Surrogate-model predictions

{"compound": "HfZrO4", "space_group": "Pc", "system": "O on Hf's site next to Sr on Hf's site, an ordered alloy", "method": "ML-estimated DFT-HSE06", "binding energy (energy released on pairing) for (O_Hf-Sr_Hf)⁰ from O_Hf²⁺ + Sr_Hf²⁻ [eV]": 1.81}
{"compound": "m-HfO₂", "system": "sodium in an interstitial position complexed with a manganese-for-hafnium substitution", "method": "estimated DFT-HSE06", "remark": "shallow levels aren't counted", "(3+/2+) level relative to the valence band maximum [eV]": 0.3}
{"compound": "tetragonal ZrO₂", "system": "migration of the Se_O–V_O pair, net charge 0", "method": "ML-DFT-r2SCAN", "migration barrier [eV]": 2.86}
{"compound": "B3 AlAs", "system": "arsenic monovacancy complexed with a nickel-for-aluminum substitution", "method": "ML-predicted DFT-HSE06", "binding energy (energy released on pairing) for (Ni_Al-V_As)⁰ from Ni_Al¹⁻ + V_As¹⁺ [eV]": 1.2}